Properties predicted by machine learning for materials that may not exist

ML-r²SCAN+rVV10 run on Ag(001) on ReB₂(101̄0) (remark: this method failed a lab check) finished: ideal work of separation (W_sep) = 2.7 J/m²
ML-r2SCAN meta-GGA run on RbHC₄O₄Cl₂ (P1) (remark: without LO-TO splitting) finished: highest-frequency Γ mode without LO–TO splitting = 2419 1/cm
ML-r2SCAN meta-GGA run on Li₂AlCd₆In₃Sb₁₂ (P1̄) finished: predicted E_gap = 0.4 eV
ML-r2SCAN meta-GGA run on barium titanium oxide (Ba₂Ti₇O₁₆) (R3̄) finished: αV/3 at room temperature = 10 ×10⁻⁶ K⁻¹
ML-r²SCAN+rVV10 with HSE06 band edges run on Pnma LaAsTe(100) on Pm-3m TlBr(110) finished: VBO (LaAsTe − TlBr) = 1.9 eV
ML-r2SCAN meta-GGA run on Mo₃Ga deposited on SiGe(001) finished: interface energy E_int = 1.3 J/m²
ML-r2SCAN meta-GGA run on NiIn2Se4 (C2/m) finished: G = 20 GPa
ML-r²SCAN+rVV10 with HSE06 band edges run on orthorhombic Si₂N₂O(110) on cubic CaO(100) finished: VBO (Si₂N₂O − CaO) = 0.6 eV
ML-r2SCAN meta-GGA run on Sc3RuC4 on CdSe(000-1) finished: interface energy E_int = -1.2 J/m²
ML-r²SCAN+rVV10 run on Ca2GeSe4 (P21/m), (001) surface, from the bulk band edges finished: ionisation energy = 4.4 eV
ML-r²SCAN+rVV10 run on Zn₂Zr₃O₂S₆ (P4₃32) finished: G = 35 GPa
ML-r²SCAN+U+rVV10 run on CsTlFe2I7Br (P212121) (remark: without LO-TO splitting) finished: highest-frequency Γ mode without LO–TO splitting = 255 1/cm
ML-r²SCAN+rVV10 run on amorphous Zn52Si25In16Ga7 oxide (remark: a learned potential made the glass) finished: E = 89 GPa
ML-r²SCAN+rVV10 run on TiSi metallic glass (atomic ratio Ti:Si = 89:11) (remark: a learned potential made the glass) finished: ρ = 4.5 g/cc
ML-r2SCAN meta-GGA run on scandium chromium boride (Sc₅Cr₂B₁₃) (Cmcm) finished: G = 208 GPa
ML-r²SCAN+rVV10 run on Ni(001) on RhSi(110) (remark: this method failed a lab check) finished: ideal work of separation (W_sep) = 4.0 J/m²
ML-r²SCAN+rVV10 run on cubic CsF(100) deposited on rutile RuO₂(110) (remark: this method failed a lab check) finished: separation work = 0.6 J/m²
ML-r2SCAN meta-GGA run on Os3Sr on amorphous Al2O3 (remark: a learned potential made the glass; this method failed a lab check) finished: effective gate work function φm,eff = 3.3 eV
ML-r²SCAN+rVV10 run on a-Hf–Si–Zr–O (22.3 at.% Hf, 6.3 at.% Si, 4.7 at.% Zr and 66.7 at.% O) (remark: a learned potential made the glass) finished: ρ = 7.6 g/cc
ML-r2SCAN meta-GGA run on ScWB metallic glass (atomic ratio Sc:W:B = 63:10:27) (remark: a learned potential made the glass; the modulus is about 15% above a fully relaxed glass's) finished: E = 82 GPa
ML-r2SCAN meta-GGA run on TeZn₂Sb₂ (P2/m) finished: bulk resistivity at room temperature = 55 micro-ohm cm
ML-r2SCAN meta-GGA run on K₂SiTe₂Au₄O₁₅ (P2₁/c) finished: effective mass of electrons = 3 m0
ML-r²SCAN+rVV10 run on a-Al–Ta–O–N (22 at.% Al, 14.7 at.% Ta, 50.7 at.% O and 12.7 at.% N) (remark: a learned potential made the glass) finished: E = 143 GPa
ML-r²SCAN+rVV10 with HSE06 band edges run on cubic ZrMo₂(100)/rhombohedral Bi₂GeTe₄(0001) stack (remark: this method failed a lab check) finished: Ec − EF at the interface = -0.1 eV